Estimates for ideal, clean interfaces

CoSi2 (110) (Fm-3m) with a TaRu (101) (P4/mmm) overlayer by surrogate r2SCAN+rVV10 -> interfacial work of separation 4.63 J m-2
ZrO2 (110) (Fm-3m) with a TiAl3 (112) (I4/mmm) overlayer by surrogate r2SCAN+rVV10 (remark: this method failed a lab check: work of separation) -> interfacial work of separation 1.54 J m-2
Al (001) coating on rutile-structured GeO2 (100) by surrogate r2SCAN+rVV10 (remark: this method failed a lab check: a work of adhesion's change between two substrates) -> interfacial work of separation 1.86 J m-2
Pm-3m LaMg(100) on I4/mmm La2BiO2(103) by surrogate r2SCAN+rVV10 -> interfacial work of separation 1.46 J m-2